Machine-learning estimates, not calculations

ML-r2SCAN+rVV10 gives Ti<sub>2</sub>O<sub>3</sub>(11-20) [R-3c] on top of V<sub>2</sub>MoO<sub>8</sub>(010) [Cmm2] (remark: this method failed a lab check: work of separation) an ideal work of separation (W<sub>sep</sub>) of 2.63 J/m².
ML-r2SCAN+rVV10 gives LaMg<sub>3</sub>(100) [Fm-3m] on top of LuRh<sub>2</sub>(110) [Fd-3m] an ideal work of separation (W<sub>sep</sub>) of 3.32 J/m².
ML-r2SCAN+rVV10 predicts that Fd-3m ZrW2(110) on I4/mmm MoSi2(101) has an ideal work of separation (W<sub>sep</sub>) of 4.83 J/m².
ML-r2SCAN+rVV10 gives Co<sub>2</sub>MnSi(111) [Fm-3m] on top of Ga<sub>2</sub>Te<sub>5</sub>(100) [I4/m] (remark: this method failed a lab check: work of separation) an ideal work of separation (W<sub>sep</sub>) of 2.56 J/m².
ML-r2SCAN+rVV10 predicts that RbTmO<sub>2</sub>(10-14) [R-3m] on top of Lu<sub>2</sub>Sn<sub>2</sub>O<sub>7</sub>(110) [Fd-3m] has an ideal work of separation (W<sub>sep</sub>) of 1.2 J/m².
ML-r2SCAN+rVV10 gives Pnnm CrB4(001) on Pm-3m ThTe(110) an ideal work of separation (W<sub>sep</sub>) of 2.69 J/m².
ML-r2SCAN+rVV10 gives Sc<sub>3</sub>InN(100) [Pm-3m] on top of V<sub>3</sub>B<sub>4</sub>(001) [Immm] an ideal work of separation (W<sub>sep</sub>) of 2.78 J/m².
ML-r2SCAN+rVV10 gives TiAl<sub>3</sub>(101) [I4/mmm] on top of Nb<sub>5</sub>Ge<sub>3</sub>(110) [I4/mcm] an ideal work of separation (W<sub>sep</sub>) of 4.08 J/m².
ML-r2SCAN+rVV10 gives Pt<sub>3</sub>Ge<sub>2</sub>(001) [Pnma] on top of La(111) [Fm-3m] an ideal work of separation (W<sub>sep</sub>) of 3.08 J/m².
ML-r2SCAN+rVV10 predicts that NiSb(0001) [P6<sub>3</sub>/mmc] on top of YSi<sub>2</sub>(001) [I4<sub>1</sub>/amd] has an ideal work of separation (W<sub>sep</sub>) of 3.31 J/m².
ML-r2SCAN+rVV10 gives GdAlO<sub>3</sub>(100) [Pnma] on top of Sr<sub>2</sub>GeSe<sub>4</sub>(100) [Ama2] an ideal work of separation (W<sub>sep</sub>) of 0.86 J/m².
ML-r2SCAN+rVV10 gives SrPd<sub>2</sub>(100) [Fd-3m] on top of TiAl<sub>3</sub>(001) [I4/mmm] an ideal work of separation (W<sub>sep</sub>) of 3.44 J/m².